Machine-learning estimates, not calculations

ML-predicted r2SCAN+rVV10 predicts that trigonal CaI₂(0001) on rhombohedral RbLuS₂(0001) has a W_sep of 0.2 J/m^2.
ML-predicted r2SCAN+rVV10 gives P63/mmc Nb2AlC(0001) on Amm2 KNbO3(010) (remark: this method failed a lab check: work of separation) a W_sep of 2.2 J/m^2.
ML-predicted r2SCAN+rVV10 gives tetragonal Nb₃B₂(110) on orthorhombic Ag₃Sn(021) a W_sep of 3 J/m^2.
ML-predicted r2SCAN+rVV10 gives cubic Bi₂Ir₂O₇(100) on W(100) (Pm3̄n) a W_sep of 5 J/m^2.
ML-predicted r2SCAN+rVV10 gives rhombohedral PtCoO₂(011̄2) on hexagonal NbN(101̄1) a W_sep of 3.6 J/m^2.
ML-predicted r2SCAN+rVV10 predicts that Fd-3m Ti2C(111) on Pm-3n W(111) has a W_sep of 5.2 J/m^2.
ML-predicted r2SCAN+rVV10 predicts that rhombohedral Ni₃S₂(011̄2) on cubic YZn(110) has a W_sep of 2.8 J/m^2.
ML-predicted r2SCAN+rVV10 predicts that cubic ZrIr₃(111) on hexagonal BaAgSb(0001) (remark: this method failed a lab check: work of separation) has a W_sep of 0.9 J/m^2.
ML-predicted r2SCAN+rVV10 gives cubic HoRh(100) on cubic NaH(100) (remark: this method failed a lab check: work of separation) a W_sep of 1.9 J/m^2.
ML-predicted r2SCAN+rVV10 gives Pnma Sr3SiO(100) on Ama2 Sr2SnS4(100) a W_sep of 1.4 J/m^2.
ML-predicted r2SCAN+rVV10 gives hexagonal SrPd₅(0001) on rhombohedral La₂GeI₂(0001) (remark: this method failed a lab check: work of separation) a W_sep of 0.7 J/m^2.
ML-predicted r2SCAN+rVV10 gives hexagonal PtSn(101̄1) on cubic Mg₂Sn(110) (remark: this method failed a lab check: work of separation) a W_sep of 2.1 J/m^2.
ML-predicted r2SCAN+rVV10 predicts that cubic PbSe(110) on orthorhombic MgB₄(101) has a W_sep of 1.4 J/m^2.
ML-predicted r2SCAN+rVV10 gives cubic Ta(100) on orthorhombic SrHfO₃(010) (remark: this method failed a lab check: work of separation) a W_sep of 1.8 J/m^2.
ML-predicted r2SCAN+rVV10 gives cubic Ti₃AlC(100) on monoclinic Ni₅Ge₃(100) a W_sep of 3.8 J/m^2.
ML-predicted r2SCAN+rVV10 gives hexagonal HfB₂(112̄0) on monoclinic NdS₂(100) (remark: this method failed a lab check: work of separation) a W_sep of 1.8 J/m^2.
ML-predicted r2SCAN+rVV10 gives hexagonal Tl(101̄0) on cubic Mo(111) a W_sep of 2.2 J/m^2.
ML-predicted r2SCAN+rVV10 predicts that orthorhombic Ir₃Si₄(100) on tetragonal RbAgO(110) (remark: this method failed a lab check: work of separation) has a W_sep of 0.6 J/m^2.
ML-predicted r2SCAN+rVV10 gives cubic TbMg(100) on cubic K₃AuO(110) (remark: this method failed a lab check: work of separation) a W_sep of 1.1 J/m^2.
ML-predicted r2SCAN+rVV10 predicts that cubic Na(111) on monoclinic InGa₃N₄(010) [wurtzite (11-20)] (remark: this method failed a lab check: work of separation) has a W_sep of 1.3 J/m^2.
ML-predicted r2SCAN+rVV10 gives Im-3m Cr(100) on Fd-3m YIr2(110) a W_sep of 4.2 J/m^2.
ML-predicted r2SCAN+rVV10 predicts that cubic FeNi₃(111) on cubic BN(111)B (remark: this method failed a lab check: work of separation) has a W_sep of 3.1 J/m^2.
ML-predicted r2SCAN+rVV10 gives monoclinic CoGe(110) on cubic TbN(100) (remark: this method failed a lab check: work of separation) a W_sep of 1.9 J/m^2.
ML-predicted r2SCAN+rVV10 predicts that cubic GaP(110) on orthorhombic SrIn₂O₄(001) has a W_sep of 1.1 J/m^2.
ML-predicted r2SCAN+rVV10 gives P-4m2 Ga2AsP(100) [zincblende (110)] on Fm-3m Mg2Si(110) a W_sep of 1.2 J/m^2.
ML-predicted r2SCAN+rVV10 predicts that hexagonal ScB₂(101̄1) on cubic Ir(110) has a W_sep of 4.8 J/m^2.
ML-predicted r2SCAN+rVV10 predicts that cubic MgCu₂(110) on orthorhombic Sb₂Se₃(100) (remark: this method failed a lab check: work of separation) has a W_sep of 1.4 J/m^2.
ML-predicted r2SCAN+rVV10 predicts that rhombohedral BiFeO₃(112̄0) on cubic GaN(110) has a W_sep of 2.2 J/m^2.
ML-predicted r2SCAN+rVV10 predicts that tetragonal IrO₂(101) on hexagonal MoS₂(0001) (remark: this method failed a lab check: work of separation) has a W_sep of 0.5 J/m^2.
ML-predicted r2SCAN+rVV10 gives tetragonal In(001) on orthorhombic Sc₂Te₃(001) (remark: this method failed a lab check: work of separation) a W_sep of 0.5 J/m^2.
ML-predicted r2SCAN+rVV10 gives tetragonal MnAl(001) on tetragonal In(101) a W_sep of 2.3 J/m^2.
ML-predicted r2SCAN+rVV10 gives tetragonal IrO₂(110) on cubic MgRh₂O₄(100) (remark: this method failed a lab check: work of separation) a W_sep of 3.5 J/m^2.